Estimated by a model fitted to DFT

When the Mo-terminated SrMoO$_{3}$(001)–Ce(111) interface is calculated with estimated r2SCAN+rVV10 (remark: this method has passed no lab check, and failed one on pairs that react), the work of separation is 2.9 J/m².
We ran estimated r2SCAN+rVV10 on GdTaO$_{4}$(001) on top of rhombohedral LaAlO$_{3}$(01$\bar{1}$2) and found that its work of separation is 2.04 J/m².
When Ga(010) on ZrO2(210) (polar orthorhombic hafnia structure) is calculated with estimated r2SCAN+rVV10 (remark: this method failed a lab check: a work of adhesion's change between two substrates), the work of separation is 0.84 J/m².
We ran estimated r2SCAN+rVV10 on TiAlN$_{2}$(001) [rock salt (100)] on top of TlInTe$_{2}$(110) (remark: this method failed a lab check: work of separation) and found that its work of separation is 1.47 J/m².
When Pmmn Cu3Al(100) on P4/mmm CoPt(001) is calculated with estimated r2SCAN+rVV10, the work of separation is 3.8 J/m².
We ran estimated r2SCAN+rVV10 on Bi(01$\bar{1}$5) on top of PrH$_{2}$(111) and found that its work of separation is 0.88 J/m².
We ran estimated r2SCAN+rVV10 on Cmcm LaRh(001) on Pnma MoO3(100) (remark: this method failed a lab check: work of separation) and found that its work of separation is 2.83 J/m².
When Pm-3m NbRh3(100) on Fm-3m HoS(100) is calculated with estimated r2SCAN+rVV10, the work of separation is 3.07 J/m².
We ran estimated r2SCAN+rVV10 on Gd$_{2}$BiO$_{2}$(001) on top of NbC(100) and found that its work of separation is 2.18 J/m².
When Pm-3m CsAu(110) on P-3m1 SrMg2Bi2(0001) is calculated with estimated r2SCAN+rVV10, the work of separation is 0.66 J/m².
We ran estimated r2SCAN+rVV10 on Pd$_{3}$Te$_{2}$(010) on top of InTe(111) and found that its work of separation is 1.53 J/m².
When Rh(111) on Ga-ended Ti2GaC(0001) (211 MAX structure) is calculated with estimated r2SCAN+rVV10 (remark: this method has passed no lab check, and failed one on pairs that react), the work of separation is 4.48 J/m².